InAlP₂(001) with a Cr overlayer by ML-r²SCAN → specific interfacial energy 1.09 J/m2
a-SiO₂/UO_x/a-HfO₂ (3.6×10¹⁴ U atoms/cm² in the interlayer) by ML-r²SCAN (remark: a learned potential made the glass; this method failed a lab check; the HfO2 is largely crystalline) → shift in threshold voltage -0.257 V
Ag₂ZnLa₂ (C2/c, no. 15) by ML-r²SCAN → heat of formation -0.28 eV/atom
Mn₄GeSe₂ (P3̄m1, no. 164) by ML-r2SCAN+rVV10 → directionally averaged lattice thermal conductivity κ_l at 300 K for a monoisotopic composition (Peierls–Boltzmann equation, r2SCAN) 2.71 W m-1 K-1
CsAg2KV2O7 (C2/m) by ML-r²SCAN → effective hole mass 3.06 m_e
CuHfSnO₅ (Cmc2₁, no. 36) by ML-r²SCAN → high-frequency dielectric constant 4.57
Y3Ag3SnS8 (R-3m), (01-15) surface by ML-r2SCAN+rVV10 → VBM depth below vacuum 5.49 eV
TlHo₂Te₃ (P3m1, no. 156) by ML-r²SCAN → heat of formation -1.32 eV/atom
amorphous In61Co22Si17 oxide by ML-r2SCAN+rVV10 (remark: a learned potential made the glass) → volumetric mass density 5.88 g cm⁻³
Ge(001) with a TaAl₃ overlayer by ML-r2SCAN with HSE06 band edges (remark: this method failed a lab check) → φ_Bn 0.49 eV
La₂TaNi₅Ge₂ (Pm, no. 6) by ML-PBEsol+SOC → ρ(300 K) 120 μΩ·cm
Zr3Sc3InPN9 (R3) by ML-r²SCAN → effective mass of electrons 1.00 m_e